Within ML-r²SCAN, the (010) surface plane of strontium tin titanium oxide Sr2SnTiO6 [P2_1/c, monoclinic] is found to have an ionization potential of 6.33 eV.

The (001) surface plane of lithium scandium titanium oxide LiScTiO4 [Pnma, orthorhombic] was studied in ML-r²SCAN, where its ionization potential equals 6.85 eV.

Within ML-r²SCAN, the barium magnesium fluoride (100) surface [P2_1/c, monoclinic] is found to have an ionization potential of 7.80 eV.

The (110) surface of K2SCl4 [I4/mmm] was studied in ML-r2SCAN+rVV10, where its ionization potential equals 5.90 eV.